Every entry in this file is a machine-learned estimate of what the listed functional would return, not a calculated or measured result. Some random noise has been added.

System: a layer of Ti(0001) on a substrate of rhombohedral trifluoride-type AlF3(10-10) with 2/3 ML of S sandwiched between them (remark: this method failed a lab check: a work of adhesion's change between two substrates); functional: surrogate r2SCAN+rVV10; relaxed film-substrate work of separation: 0.7 J/m².
If surrogate HSE06 is used for 3C-SiC containing a single Ti interstitial and one In atom in place of a host Si atom as nearest neighbours (remark: all defects neutral), the resulting defect-pair binding energy is 2.68 eV.
For the interface between Ni(001) and In2O3(110) (bixbyite structure) containing S at an areal density of 11.0 nm^-2 (remark: not checked against measurements), the surrogate r2SCAN relaxed work of separation (impurity left on the energetically preferred surface) is 0.3 J/m².
Using surrogate HSE06, we find that the binding energy (cost of moving the two defects far apart, all species neutral) for a single Co interstitial as a nearest neighbour of the Co_i defect in SiGe, ordered as zinc blende (the real alloy is random) is 0.83 eV.
The surrogate r2SCAN energy of segregation (dopant at the optimal interface site minus dopant in the semiconductor) for Se substituting for Ge at the buried interface of Nb2AlC-covered Ge(110) (remark: an idealized interface) is -3.10 eV.
The value we adopt for the surrogate r2SCAN segregation energy per dopant atom of the Ti_i defect at the SiGe(001) face beneath a layer of Li (remark: an idealized interface) is -0.6 eV.
